These calculated values have been blurred a little, so none is exact.

When interstitial O at the Ge/Si(001) interface (1.69 x 10^14 cm^-2) (remark: a nearly equal site gives another shift) is treated with approximate DFT-HSE06, the shift in the band lineup of Ge with respect to Si is about 0.1 eV.
Checked the approximate dielectric-dependent hybrid+SOC conduction band offset Ec(β-Al0.5Ga1.5O3) − Ec(β-AlIn0.5Ga0.5O3) for β-AlIn0.5Ga0.5O3/β-Al0.5Ga1.5O3 on β-Ga2O3(−201) and got 0.1 eV.
The approximate DFT-HSE06 number for the (+/3+) CTL below the CBM of the Ga-N pair (Ga_Al–N_O) in theta-Al2O3 is about 7.1 eV.
Question: For the interface of In0.5Ga0.5As on InP(001), what is the conduction band offset Ec(In0.5Ga0.5As) − Ec(InP) in approximate DFT-HSE06? Answer: about -0.59 eV.
In the approximate DFT-r2SCAN description of the C-W pair (C_O–W_Hf) in HfZrO4 (Pc, ordered alloy structure) (remark: the host may rearrange around C_O–W_Hf(+6); C_O–W_Hf(+6) may not be converged), the metastable (6+/7+) CTL above the VBM is -0.20 eV.
When the La-Si pair (La_Zr–Si_Zr) in m-ZrO2 is treated with approximate DFT-r2SCAN, the (-/0) CTL above the VBM is about 0.24 eV.
We report the approximate r2SCAN (VASP, on a learned potential's structure, mesh ang: 32) ΔE_seg per defect for the Rh Σ11(113) GB with H segregated to interstitial site 1 in a 2× supercell as about 0.35 eV.
Estimated ΔE relative to the closest pair (lowest found, q = -1, d = 4.54 Å) for the In-Zr pair (In_Hf–Zr_Hf) in monoclinic HfO2 (approximate DFT-r2SCAN): 0.06 eV.
The approximate DFT-HSE06 (0/+) CTL above the VBM for the O-Re pair (O_S–Re_W) in 2H-WS2 is about 1.27 eV.
